A fitted model's guesses for real and hypothetical materials (not first-principles results):

Task: estimate the ML-r2SCAN+rVV10 result for LiNiCdSnTe₄(121) (I-4).
Answer: γ_surf 0.4 J/m2

Q: What does ML-r2SCAN+rVV10 give for Tl₅I₅Br(021) (C2/m)?
A: The γ_surf is 0.2 J/m2.